Estimated by a model fitted to DFT

{"compound": "P41212 Ti5Si4(101) on P6/mmm LaZn5(11-21)", "method": "estimated r²SCAN+rVV10", "separation work [J/m²]": 2.77}
{"compound": "HfB2(0001) (P6/mmm)/ZnCN2(110) (I-42d) interface", "method": "estimated r²SCAN+rVV10", "remark": "this method failed a lab check: work of separation", "separation work [J/m²]": 2.15}
{"compound": "Co2Al9(001) (P21/c)/Ni3P(110) (I-4) interface", "method": "estimated r²SCAN+rVV10", "separation work [J/m²]": 3.11}
{"compound": "RbSmO2(10-14) (R-3m)/CaNb2O6(010) (Pbcn) interface", "method": "estimated r²SCAN+rVV10", "separation work [J/m²]": 0.97}
{"compound": "LaTaO4(100) (P21/c)/CaSnO3(001) (Pnma) interface", "method": "estimated r²SCAN+rVV10", "separation work [J/m²]": 1.48}
{"compound": "RbTmS2(0001) (R-3m)/PbTi3O7(001) (P21/m) interface", "method": "estimated r²SCAN+rVV10", "separation work [J/m²]": 0.71}
{"compound": "Cu2ZnSnS4(001) (I-4)/NaYS2(10-14) (R-3m) interface", "method": "estimated r²SCAN+rVV10", "separation work [J/m²]": 1}
{"compound": "TiSe2(0001) (P-3m1)/Cr3Si(111) (Pm-3n) interface", "method": "estimated r²SCAN+rVV10", "separation work [J/m²]": 2.4}
{"compound": "ZrB12(110) (Fm-3m)/LiO(11-20) (P63/mmc) interface", "method": "estimated r²SCAN+rVV10", "remark": "this method failed a lab check: work of separation", "separation work [J/m²]": 4.29}
{"compound": "Cs2Se3(010) (Cmc21)/ZnAl2O4(100) (Fd-3m) interface", "method": "estimated r²SCAN+rVV10", "separation work [J/m²]": 0.9}
{"compound": "Sr2Ru3O10(10-1) (C2/m)/CoAsS(100) (Pca21) interface", "method": "estimated r²SCAN+rVV10", "remark": "this method failed a lab check: work of separation", "separation work [J/m²]": 1.88}
{"compound": "Cmce Bi2TeO6(010) on Pm-3m KMgF3(100)", "method": "estimated r²SCAN+rVV10", "separation work [J/m²]": 1.07}
{"compound": "WC(10-11) (P-6m2)/Si3N4(10-10) (P63/m) interface", "method": "estimated r²SCAN+rVV10", "remark": "this method failed a lab check: work of separation", "separation work [J/m²]": 4.04}
{"compound": "LuMg(111) (Pm-3m)/CrSb(0001) (P63/mmc) interface", "method": "estimated r²SCAN+rVV10", "separation work [J/m²]": 2.61}
{"compound": "K3Sb(10-10) (P63/mmc)/BaZrO3(110) (Pm-3m) interface", "method": "estimated r²SCAN+rVV10", "separation work [J/m²]": 0.34}
{"compound": "Fm-3m Rh2P(111) on P63/mmc AlTi4N3(0001)", "method": "estimated r²SCAN+rVV10", "separation work [J/m²]": 4.53}